crystal & space group & case & theory & remark & result \\
\hline
a-Ni$_{30}$Al$_{64}$Ta$_{6}$ & - & - & ML-DFT-r2SCAN & a learned potential made the glass & energy of formation ΔE$_{f}$ -0.30 eV/atom \\
monolayer SnS on Y(10-10) & - & - & ML-r²SCAN+rVV10 with HSE06 band edges & this method failed a lab check & n-SBH 0.84 eV \\
amorphous SiO$_{2}$/HfO$_{2}$ stack with an oxide layer whose cations are 50% boron and 50% tungsten & - & - & ML-DFT-r2SCAN & a learned potential made the glass; this method failed a lab check; the HfO2 is largely crystalline & threshold voltage shift ΔV$_{th}$ -0.211 V \\
Fm-3m NaCl(100) on C2/m Ca3V2O8(201) & - & - & ML-r²SCAN+rVV10 & this method failed a lab check & W$_{sep}$ 0.54 J m⁻² \\
Li$_{4}$LuAgAt$_{5}$Cl$_{2}$ & P-1 & (001)-oriented surface & ML-DFT-r2SCAN & - & ionization energy 4.53 eV \\
two-layer YOCl slab & - & - & ML-r²SCAN+rVV10 & this method failed a lab check & work of separation W$_{sep}$ 0.266 J m⁻² \\
Mg$_{2}$Co$_{2}$Ca & P6$_{3}$/mmc & (10-11)-oriented surface & ML-RPBE & - & hydrogen adsorption energy calculated with the RPBE functional -0.44 eV \\
c-BN(001)/YGa$_{2}$ interface & - & - & ML-DFT-r2SCAN & - & interfacial energy γ 3.54 J m⁻² \\
Cu8As12O25 & I4/m & - & ML-r²SCAN+rVV10 & - & modulus of rigidity 16.7 GPa \\
SnHgBAs2P & P21 & - & ML-DFT-r2SCAN & - & high-frequency dielectric constant ε$_{∞}$ 15.8 \\
Pd$_{4}$MoCo & P3m1 & - & ML-DFT-r2SCAN & - & modulus of rigidity 68 GPa \\
Sr$_{21}$Sc$_{3}$Mo$_{7}$N$_{23}$ & P-62m & - & ML-DFT-r2SCAN & - & ΔH$_{f}$ -1.01 eV/atom \\
Li$_{2}$PdO$_{2}$ & Immm & thulium at the palladium position & ML-r²SCAN with HSE06 band edges & further charges may be stable; 4f levels left out & (1+/0) CTL above the VBM 2.19 eV \\
La3NiIr2Sn3 & P-62m & - & ML-DFT-r2SCAN & - & bulk modulus B 104 GPa \\
C$_{18}$H$_{14}$N$_{2}$O$_{2}$V$_{2}$ & P2$_{1}$/c & - & ML-r²SCAN+rVV10 & - & predicted bandgap energy 1.83 eV \\
orthorhombic BiVO$_{4}$(010)/cubic Ar(111) interface & - & - & ML-r²SCAN+rVV10 with HSE06 band edges & - & valence-band offset (film minus the substrate) 2.90 eV \\
K$_{6}$CuSi$_{2}$O$_{8}$ & P-1 & (100)-oriented surface, from the bulk band edges & ML-DFT-r2SCAN & - & ionization energy 3.04 eV \\
Ge$_{3}$TeO$_{2}$ & P-3m1 & - & ML-r²SCAN+rVV10 & - & predicted bandgap energy 0.00 eV \\
melt-quenched amorphous 38.7In$_{2}$O$_{3}$-22.6Ta$_{2}$O$_{5}$-38.7SnO$_{2}$ (mol%) & - & - & ML-r²SCAN+rVV10 & a learned potential made the glass & energy of formation ΔE$_{f}$ -2.20 eV/atom \\
Re$_{4}$ZnC$_{4}$ & I4/m & neutral rhenium vacancy, Re-rich & ML-DFT-r2SCAN & - & defect formation enthalpy ΔH$_{f}$ 2.83 eV \\
MgCd$_{2}$Te$_{3}$ & Cc & promethium at the cadmium position & ML-DFT-HSE06 & further charges may be stable; 4f levels left out & (1+/0) CTL above the VBM 2.12 eV \\
Be$_{2}$SbN$_{3}$ & C2/m & (10-1)-oriented surface & ML-r²SCAN+rVV10 & - & γ$_{surf}$ 1.27 J m⁻² \\
InRePtSe4S & P-3m1 & - & ML-DFT-HSE06 & - & predicted bandgap energy 0.41 eV \\
MgTe & F-43m & Pd on Mg's site & an ML model of the study of a defect (r²SCAN+rVV10, against HSE06's band edges, with one trapped carrier's self-interaction removed) & further charges may be stable & ΔE$_{f}$ of the defect at midgap under optimal growth conditions for its formation 1.48 eV \\